Q: What does an ML model of a learned potential give for amorphous As55La35Y10 oxynitride with 31% N?
A: The density (d) is 5.16 g/cm3.

Task: estimate the ML model of a learned potential result for amorphous Sn25Si7Se51Te17.
Answer: density (d) 4.79 g/cm3

Task: estimate the ML model of a learned potential result for amorphous GeTaON (28 at.% Ge, 7.9 at.% Ta, 41 at.% O and 23.1 at.% N).
Answer: density (d) 4.90 g/cm3

Q: What does an ML model of a learned potential give for amorphous SiYON (29 at.% Si, 9.7 at.% Y, 38.6 at.% O and 22.7 at.% N)?
A: The density (d) is 3.36 g/cm3.

Task: estimate the ML model of a learned potential result for amorphous Ga45S55.
Answer: density (d) 3.47 g/cm3

Q: What does an ML model of a learned potential give for amorphous Sr53Sb47 oxide?
A: The density (d) is 4.48 g/cm3.

Q: What does an ML model of a learned potential give for amorphous Ge-Te-As-Se (34 at.% Te, 20 at.% As and 7 at.% Se, balance Ge)?
A: The density (d) is 5.10 g/cm3.

Task: estimate the ML model of a learned potential result for amorphous magnesium silicon titanium yttrium oxide (Mg$_{0.46}$Si$_{0.25}$Ti$_{0.25}$Y$_{0.04}$O$_{1.52}$).
Answer: density (d) 3.31 g/cm3